According to ML-r2SCAN+U+rVV10, Ba2CuMoO6 (space group I4/mmm, #139) has a predicted band gap of 1.78 eV.